Machine-learning estimates, not calculations

Q: What does ML-r2SCAN+rVV10 give for ThP (100) on Co3O4 (100) (remark: this method failed a lab check: work of separation)?
A: The work of separation is 4.62 J/m².

Task: estimate the ML-r2SCAN+rVV10 result for Co2AlSi2 (11-20) on CoPt (001).
Answer: work of separation 4.21 J/m²

Q: What does ML-r2SCAN+rVV10 give for Fe3C (110) on TiSi2 (001) (Fddd)?
A: The work of separation is 4.27 J/m².

Task: estimate the ML-r2SCAN+rVV10 result for P41212 Ti5Si4(001) on I4/m Nb4N5(100).
Answer: work of separation 2.98 J/m²

Task: estimate the ML-r2SCAN+rVV10 result for As (0001) on RbTmS2 (10-14) (remark: this method failed a lab check: work of separation).
Answer: work of separation 0.34 J/m²

Q: What does ML-r2SCAN+rVV10 give for Fd-3m Pd13Te3(111) on P6322 Ni3N(0001)?
A: The work of separation is 3.38 J/m².

Q: What does ML-r2SCAN+rVV10 give for Cr2AlC (0001) on BaCl2 (100) (remark: this method failed a lab check: work of separation)?
A: The work of separation is 0.71 J/m².

Task: estimate the ML-r2SCAN+rVV10 result for Fm-3m Ca(110) on Fm-3m YP(100).
Answer: work of separation 0.97 J/m²